Machine-learning estimates for real and hypothetical materials.

an ML model of a learned potential run on melt-quenched amorphous Si₀.₇₃Al₀.₂₇O₁.₂₈₈N₀.₃₈₅ finished: ρ = 2.57 g cm⁻³
an ML model of a learned potential run on amorphous Si77Sc16La7 oxynitride with 39% N finished: ρ = 3.15 g cm⁻³
an ML model of a learned potential run on melt-quenched amorphous Al₀.₈₃Mg₀.₁₇O₁.₂₃₂N₀.₁₂₂ finished: ρ = 2.91 g cm⁻³
an ML model of a learned potential run on melt-quenched amorphous Ge₁₅As₁₇Se₆₈ finished: ρ = 4.04 g cm⁻³
an ML model of a learned potential run on melt-quenched amorphous 58SiO₂-28.4MgO-7.4Ta₂O₅-6.2Al₂O₃ (mol%) finished: ρ = 3.29 g cm⁻³
an ML model of a learned potential run on melt-quenched amorphous 50.8Al₂O₃-46.2SiO₂-3.1La₂O₃ (mol%) finished: ρ = 2.87 g cm⁻³
an ML model of a learned potential run on melt-quenched amorphous 34.2Ta₂O₅-32.5Sc₂O₃-33.3SiO₂ (mol%) finished: ρ = 5.20 g cm⁻³
an ML model of a learned potential run on melt-quenched amorphous Si₁₂Ga₇Se₈₁ finished: ρ = 3.82 g cm⁻³
an ML model of a learned potential run on amorphous Si82Y10La8 oxynitride with 29% N finished: ρ = 3.19 g cm⁻³
an ML model of a learned potential run on amorphous Si62Ti32Al6 oxide finished: ρ = 2.60 g cm⁻³
an ML model of a learned potential run on melt-quenched amorphous Sb₁₂Ge₁₄Se₅₇S₁₇ finished: ρ = 4.08 g cm⁻³
an ML model of a learned potential run on amorphous Al62Si27Y11 oxynitride with 40% N finished: ρ = 3.26 g cm⁻³
an ML model of a learned potential run on melt-quenched amorphous 72.5MgO-17.6SiO₂-7.1Al₂O₃-2.7Ta₂O₅ (mol%) finished: ρ = 3.31 g cm⁻³
an ML model of a learned potential run on amorphous Si78Ti22 oxide finished: ρ = 2.39 g cm⁻³
an ML model of a learned potential run on melt-quenched amorphous Si₀.₅₇Y₀.₂₂Sr₀.₂₁O₀.₉₂₉N₀.₅ finished: ρ = 3.73 g cm⁻³
an ML model of a learned potential run on melt-quenched amorphous As₃₀Si₅Te₆₅ finished: ρ = 5.32 g cm⁻³
an ML model of a learned potential run on melt-quenched amorphous 37.8Al₂O₃-30.3La₂O₃-31.9SiO₂ (mol%) finished: ρ = 4.23 g cm⁻³
an ML model of a learned potential run on melt-quenched amorphous Ge₁₇Ga₂₆S₅₇ finished: ρ = 3.34 g cm⁻³
an ML model of a learned potential run on amorphous titanium silicon oxynitride (Si/(Ti+Si) = 0.47, N/(N+O) = 0.28) finished: ρ = 3.42 g cm⁻³
an ML model of a learned potential run on amorphous Si57Y43 oxide finished: ρ = 3.59 g cm⁻³
an ML model of a learned potential run on amorphous As46Ga8Se46 finished: ρ = 4.43 g cm⁻³
an ML model of a learned potential run on amorphous Se84Ta10Y6 oxide finished: ρ = 4.09 g cm⁻³
an ML model of a learned potential run on amorphous Si75Sr10Sc11Ti4 oxynitride with 14% N finished: ρ = 2.76 g cm⁻³
an ML model of a learned potential run on amorphous As67Te33 finished: ρ = 5.12 g cm⁻³